Machine-learning estimates, not calculations

Task: estimate the ML-estimated HSE06 result for the Y_Hf substitutional defect and the Nb-on-Hf substitution side by side in HfO2 (Pca21).
Answer: binding energy (positive if they attract) (Nb_Hf(+1) + Y_Hf(-1) → Nb_Hf–Y_Hf(0)) 0.28 eV

Task: estimate the surrogate HSE06 result for one F atom in an interstitial position with one Mn atom in an interstitial position as its nearest neighbour in β-Ga2O3 (C2/m).
Answer: pair binding energy (F_i(-1) + Mn_i(+2) → F_i–Mn_i(+1)) 1.13 eV

Task: estimate the estimated HSE06 result for the Fe interstitial as a nearest neighbour of Mn at a site normally held by Si in 3C-SiC.
Answer: complex binding energy with E_F at the valence band's top 0.17 eV

Q: What does surrogate HSE06 give for the nearest-neighbour configuration of Te occupying one Si site and the Fe_i defect in diamond cubic Si (Fd-3m)?
A: The binding energy (positive if they attract) (between neutral defects) is 0.43 eV.

Task: estimate the ML-predicted HSE06 result for the V_Al-K_i pair in α-Al2O3.
Answer: neutral binding energy 9.02 eV

Q: What does estimated HSE06 give for C on W's site next to Ga on S's site in 2H-WS2 (P63/mmc)?
A: The stabilization energy of the pair in C_W(0) + Ga_S(0) → C_W–Ga_S(0) is 1.81 eV.

Task: estimate the surrogate HSE06 result for the Cu_Zn-Cr_i pair in wurtzite ZnO.
Answer: binding energy (positive if they attract) (Cu_Zn(0) + Cr_i(+1) → Cu_Zn–Cr_i(+1)) 0.93 eV

Q: What does ML-estimated HSE06 give for Li on Ga's site next to Ti on Ga's site in zinc-blende GaAs (F-43m)?
A: The neutral-state association energy is 1.04 eV.

Q: What does estimated HSE06 give for La at a site normally held by Si directly beside one Be atom in place of a host Si atom in β-Si3N4?
A: The binding energy of the pair in charge state -3 is -0.85 eV.

Q: What does ML-estimated HSE06 give for the C vacancy directly beside one Ge atom in place of a host C atom in C (Fd-3m)?
A: The binding energy (positive if they attract) (between neutral defects) is 6.32 eV.

Q: What does estimated HSE06 give for one Ag atom in place of a host Zr atom and the Cr interstitial side by side in monoclinic ZrO2?
A: The pair binding energy (Ag_Zr(-3) + Cr_i(+3) → Ag_Zr–Cr_i(0)) is 2.99 eV.

Task: estimate the ML-predicted HSE06 result for one Li atom in an interstitial position in the first coordination shell of one Li atom in an interstitial position in wurtzite GaN (P63mc).
Answer: binding energy (positive if they attract) (Li_i(+1) + Li_i(+1) → Li_i–Li_i(+2)) -0.29 eV